These calculated values have been blurred a little, so none is exact

According to approximate HSE06, one Be atom in an interstitial position next to Sc substituting for Ga in α-GaN (remark: at or just beyond a band edge in HSE06) has a distance of the +2/+1 level below the conduction band of 0.08 eV.

According to approximate HSE06, a nearest-neighbor pair of silicon substituting for arsenic and gallium substituting for arsenic in zinc-blende GaAs has a ε(-2/-3) measured down from the conduction band edge of 0.18 eV.

At the approximate HSE06 level, the Pt_Si-H_i complex in Si-I shows a distance of the 0/-1 level below the conduction band of 0.34 eV.

According to approximate HSE06, silicon in place of one yttrium atom beside a fluorine atom occupying an oxygen site in bixbyite Y2O3 has a +3/+2 transition level relative to the CBM (downward) of 5.06 eV.

At the approximate HSE06 level, the S_O substitutional defect in the first coordination shell of F at a site normally held by O in monoclinic HfO2 (space group P21/c) (remark: F_O–S_O(+7) is lower with its parts further apart; F_O–S_O(+7) may not be converged; F_O–S_O(+5) may not be converged; a level of F_O–S_O may be missing) shows a depth of the +7/+5 level below the CBM of 5.11 eV.

According to approximate HSE06, N on O's site next to P on Si's site in zircon, ZrSiO4 has a +2/+1 transition level relative to the CBM (downward) of 5.23 eV.

At the approximate HSE06 level, a nearest-neighbor pair of interstitial hydrogen and a missing carbon atom in 4H-SiC shows a charge transition level (+3/+1) below the conduction band minimum of 1.87 eV.

According to approximate HSE06, a K_Sn substitution next to a missing O atom in litharge-type SnO (remark: at or just beyond a band edge in HSE06) has a transition level below conduction band (+1/-1) of 0.16 eV.

According to approximate HSE06, the nearest-neighbour configuration of a single F atom replacing O and a vacant O site in rhombohedral LaAlO3 (space group R-3c) has an energy of the +3/+2 transition below the conduction band bottom of 1.77 eV.

At the approximate HSE06 level, a complex of an interstitial H atom and a single B vacancy at nearest-neighbour separation in cubic BAs (space group F-43m) (remark: at or just beyond a band edge in HSE06) shows a transition level below conduction band (+1/0) of 2.09 eV.

According to approximate HSE06, an O atom at an interstitial site beside P replacing a Si atom in alpha-quartz SiO2 (space group P3221) (remark: the host may rearrange around P_Si–O_i(-3); P_Si–O_i(-3) may not be converged; at or just beyond a band edge in HSE06) has a transition level below conduction band (-1/-3) of -0.13 eV.

According to approximate HSE06, the Ca_Zr-Cl_O pair in monoclinic ZrO2 (space group P21/c) (remark: the host may rearrange around Ca_Zr–Cl_O(+3); Ca_Zr–Cl_O(+3) may not be converged; the host may rearrange around Ca_Zr–Cl_O(+2); a lower state of Ca_Zr–Cl_O(+2) may be missing) has a CBM-referenced depth of ε(+3/+2) of 4.77 eV.